Machine-learning estimates, not calculations

Compound, Theory, Remark, Work of separation [J/m²]
Al (110) [Fm-3m]/BeF2 (10-11) [P3_121] interface, ML-r2SCAN+rVV10, this method failed a lab check: work of separation, 0.64
Zr (0001) [P6_3/mmc]/CsPbCl3 (100) [Pm-3m] interface, ML-r2SCAN+rVV10, this method failed a lab check: work of separation, 1.98
InTe (111) [Fm-3m]/Ni (111) [Fm-3m] interface, ML-r2SCAN+rVV10, -, 1.92
Mo3B2 (100) [P4/mbm]/CoSi (100) [P2_13] interface, ML-r2SCAN+rVV10, -, 4.4
Hf2Te (001) [C2/m]/PdGe (011) [Pnma] interface, ML-r2SCAN+rVV10, -, 1.44
Os (0001)/Si-ended RuSi (111) interface, ML-r2SCAN+rVV10, "this method has passed no lab check, and failed one on pairs that react", 4.46
P63/mmc Be(10-11) on Pnma ZrPtGe(001), ML-r2SCAN+rVV10, -, 3.32
Ce (111)/Hf-ended HfB2 (0001) interface, ML-r2SCAN+rVV10, "this method has passed no lab check, and failed one on pairs that react", 3.1
Zn (10-10) [P6_3/mmc]/Sr2TiO4 (001) [I4/mmm] interface, ML-r2SCAN+rVV10, this method failed a lab check: work of separation, 0.77
ScAl3 (110) [Pm-3m]/Nd2S3 (101) [Pnma] interface, ML-r2SCAN+rVV10, this method failed a lab check: work of separation, 1.21
HoTe (100) [Fm-3m]/CrB (010) [Cmcm] interface, ML-r2SCAN+rVV10, -, 2.4
P63/mmc Ti2GaC(0001) on Fm-3m InTe(110), ML-r2SCAN+rVV10, -, 2.94
Ra (110) [Im-3m]/CaPtO3 (110) [Cmcm] interface, ML-r2SCAN+rVV10, this method failed a lab check: work of separation, 3.74
Fm-3m NiSi2(110) on Fm-3m Co2MnSi(110), ML-r2SCAN+rVV10, -, 4.03
Sr3SnO (100) [Pm-3m]/V3Sb (111) [Pm-3n] interface, ML-r2SCAN+rVV10, -, 1.94
P63/mmc Tc(0001) on P42/mnm RuO2(101), ML-r2SCAN+rVV10, -, 3.59
TiSe (10-10) [P6_3/mmc]/Ca3BiN (110) [Pm-3m] interface, ML-r2SCAN+rVV10, this method failed a lab check: work of separation, 0.7
LuMg (110) [Pm-3m]/CuBSe2 (101) [I-42d] interface, ML-r2SCAN+rVV10, this method failed a lab check: work of separation, 2.2
La (0001) [P6_3/mmc]/HfSi2 (001) [Cmcm] interface, ML-r2SCAN+rVV10, -, 2.73
CuTe (001) [Pmmn]/Cu3TaSe4 (100) [P-43m] interface, ML-r2SCAN+rVV10, this method failed a lab check: work of separation, 0.49
BaS (100) [Fm-3m]/Sc2O3 (100) [Ia-3] interface, ML-r2SCAN+rVV10, -, 1.21
Co (100) [Fm-3m]/Pd16S7 (110) [I-43m] interface, ML-r2SCAN+rVV10, -, 3.05
K2PdCl4 (100) [P4/mmm]/Ba2ZnBi2 (011) [Ibam] interface, ML-r2SCAN+rVV10, -, 0.49
KErS2 (0001) [R-3m]/RbHoS2 (0001) [R-3m] interface, ML-r2SCAN+rVV10, -, 1.29
Fm-3m Ir(110) on Fm-3m Au(111), ML-r2SCAN+rVV10, -, 3.25
FeNi (001) [P4/mmm]/LiGa (110) [Fd-3m] interface, ML-r2SCAN+rVV10, -, 2.81
PdHg (110) [P4/mmm]/SrTl (110) [Pm-3m] interface, ML-r2SCAN+rVV10, -, 1.68
Pd2B (110) [Pnnm]/CoGa (111) [Pm-3m] interface, ML-r2SCAN+rVV10, -, 3.39
CuI (110) [F-43m]/FeSe2 (101) [Pnnm] interface, ML-r2SCAN+rVV10, -, 0.32
Y5Ge3 (10-10) [P6_3/mcm]/PtSn (10-11) [P6_3/mmc] interface, ML-r2SCAN+rVV10, -, 3.2
V2C (110) [Pbcn]/BaCeO3 (001) [Pnma] interface, ML-r2SCAN+rVV10, this method failed a lab check: work of separation, 2.71
LaMg3 (100) [Fm-3m]/Bi2Ir2O7 (100) [Fd-3m] interface, ML-r2SCAN+rVV10, -, 3.76